Surrogate-model predictions

Pm-3m Pd3Sn(111) on R3m NiS(11-20) by ML-r2SCAN+rVV10 => ideal work of separation (W_sep) 1.7 J/m^2
Pnma ThSe2(100) on P-3m1 SrZn2P2(10-11) by ML-r2SCAN+rVV10 => ideal work of separation (W_sep) 0.4 J/m^2
ThIr5(0001) [P6/mmm] on top of Ba3Nb2O8(0001) [R-3m] by ML-r2SCAN+rVV10 (remark: this method failed a lab check: work of separation) => ideal work of separation (W_sep) 0.7 J/m^2
ytterbium disilicide (11-20) [P6/mmm] on top of sodium(110) [Im-3m] by ML-r2SCAN+rVV10 => ideal work of separation (W_sep) 0.9 J/m^2
niobium phosphide (101) [I41md] on top of thorium(111) [Fm-3m] by ML-r2SCAN+rVV10 => ideal work of separation (W_sep) 3.5 J/m^2
dimolybdenum nitride (001) [I41/amd] on top of thorium oxytelluride (001) [P4/nmm] by ML-r2SCAN+rVV10 (remark: this method failed a lab check: work of separation) => ideal work of separation (W_sep) 1.1 J/m^2
Fm-3m Rb2Te(110) on I4/mcm SrS2(112) by ML-r2SCAN+rVV10 => ideal work of separation (W_sep) 0.8 J/m^2
ZrRu(100) [Pm-3m] on top of sodium selenide (111) [Fm-3m] by ML-r2SCAN+rVV10 (remark: this method failed a lab check: work of separation) => ideal work of separation (W_sep) 1 J/m^2
lithium(100) [Im-3m] on top of TiRu(100) [Pm-3m] by ML-r2SCAN+rVV10 => ideal work of separation (W_sep) 2.6 J/m^2
cobalt disilicide (110) [Fm-3m] on top of magnesium metagermanate (110) [C2/c] by ML-r2SCAN+rVV10 (remark: this method failed a lab check: work of separation) => ideal work of separation (W_sep) 0.9 J/m^2
Cmcm ZrGe2(021) on Pnma NiGe(101) by ML-r2SCAN+rVV10 => ideal work of separation (W_sep) 2.3 J/m^2
I41/amd Zr9S2(101) on Pnnm Pd2B(101) by ML-r2SCAN+rVV10 => ideal work of separation (W_sep) 3.7 J/m^2
ThNi2(10-10) [P6/mmm] on top of Ru5Si3(110) [Pbam] by ML-r2SCAN+rVV10 => ideal work of separation (W_sep) 4.9 J/m^2
BiGaO3(010) [Pcca] on top of SrCu2O2(100) [I41/amd] by ML-r2SCAN+rVV10 => ideal work of separation (W_sep) 0.9 J/m^2
P-1 Bi4O7(010) on P-3m1 AgScSe2(10-10) by ML-r2SCAN+rVV10 => ideal work of separation (W_sep) 0.4 J/m^2
iron platinum (100) [P4/mmm] on top of niobium arsenide (001) [I41md] by ML-r2SCAN+rVV10 => ideal work of separation (W_sep) 4.5 J/m^2
cobalt(110) [Fm-3m] on top of holmium monosulfide (100) [Fm-3m] by ML-r2SCAN+rVV10 => ideal work of separation (W_sep) 2.1 J/m^2
silicon nitride (0001) [P63/m] on top of CaMg2As2(0001) [P-3m1] by ML-r2SCAN+rVV10 => ideal work of separation (W_sep) 2.5 J/m^2
Ir4Si5(001) [P21/m] on top of PdCoO2(0001) [R-3m] by ML-r2SCAN+rVV10 => ideal work of separation (W_sep) 5.2 J/m^2
Sc3InN(100) [Pm-3m] on top of titanium nitride (100) [Fm-3m] by ML-r2SCAN+rVV10 => ideal work of separation (W_sep) 1.6 J/m^2
ruthenium(0001) coating on yttrium orthoaluminate (010) by ML-r2SCAN+rVV10 (remark: this method failed a lab check: a work of adhesion's change between two substrates) => separation work 2.3 J/m^2
Fm-3m TiN(100) on Cmcm TaB(111) by ML-r2SCAN+rVV10 => ideal work of separation (W_sep) 2.3 J/m^2
molybdenum dioxide (101) [P42/mnm] on top of ruthenium dioxide (100) [P42/mnm] by ML-r2SCAN+rVV10 => ideal work of separation (W_sep) 1.8 J/m^2
Fd-3m LaRh2(111) on Pnma GdGaO3(110) by ML-r2SCAN+rVV10 (remark: this method failed a lab check: work of separation) => ideal work of separation (W_sep) 2.5 J/m^2